README: all listed values are machine-learned estimates of what the stated method would give and should not be cited as calculations or measurements. Some random noise has been added.

Within the ML-HSE06 approximation, the E_bind (neutral pair from neutral constituents, energy released on pairing) for Br on N's site next to Re on Ga's site in wurtzite GaN (P63mc) takes the value 0.8 eV.
With ML-HSE06, the complex binding energy (positive if bound) for neutral pair from neutral constituents for the C-Ru pair (C$_\text{O}$–Ru$_\text{i}$) in wurtzite beryllia (P6$_{3}$mc, no. 186) is 6.54 eV.
The ML-HSE06 result for the pair binding energy for neutral defects (positive = bound) of a Na-on-Sc substitution next to a Pd-on-Sc substitution in cubic scandium oxide (Ia$\bar{3}$) is about 1.4 eV.
Next is interstitial Hf next to interstitial Ti in zinc-blende CdTe (F-43m), where ML-HSE06 puts the binding energy (positive if they attract) (between neutral defects) at 1.5 eV.
We consider the Ti–S complex (Ti_i–S_O) in m-HfO2, for which the ML-HSE06 Eb (neutral defects, positive means attraction) is 0.37 eV.
In the case of a pair of adjacent defects in MoS<sub>2</sub> monolayer comprising the sodium-on-Mo substitution and an adsorbed hafnium atom, the pair dissociation energy (energy needed to split the neutral pair into isolated neutral defects) from ML-HSE06 is 6.9 eV.
If ML-HSE06 is used for a Bi_N-Pd_Si pair in β-silicon nitride, the resulting complex binding energy (neutral defects, positive = bound) is about 5.0 eV.
For Br on C's site next to interstitial Ta in 3C-SiC (F-43m), ML-HSE06 gives the pair binding energy for neutral pair from neutral constituents (positive if bound) as 0.00 eV.
If you need the binding energy (positive if they attract) (between neutral defects) for a Bi(O)-S(O) pair in α-quartz germanium dioxide, ML-HSE06 gives about -0.6 eV.
Q: What is the ML-HSE06 E$_{b}$ (> 0 is attractive) for neutral pair from neutral constituents for Sc on Si's site next to interstitial Pd in 3C-SiC (F-43m)? A: 2.2 eV.
The predicted binding energy E_b for neutral pair from neutral constituents (positive = bound) for a Na atom occupying a Sc lattice site complexed with a B interstitial in cubic scandium oxide (Ia-3), using ML-HSE06, is 6.5 eV.
Estimated neutral-state binding energy for a complex of a single nickel adatom and nitrogen at a site normally held by Se at nearest-neighbour separation in WSe<sub>2</sub> monolayer (ML-HSE06): 2.2 eV.
If ML-HSE06 is used for a complex of a scandium vacancy defect and a niobium dopant on a scandium site in cubic scandium(III) oxide, the resulting binding energy of the complex (neutral pair from neutral constituents, positive = bound) is 5.9 eV.
The ML-HSE06 number for the pair binding energy for neutral defects (isolated defects minus complex) of Si on Ga's site next to Te on As's site in zinc-blende GaAs (F-43m) is about 0.0 eV.
For an interstitial Zr atom neighboring a Na-for-Ga substitution in alpha-gallium nitride, ML-HSE06 gives the complex binding energy (neutral pair from neutral constituents, energy released on pairing) as 7.1 eV.
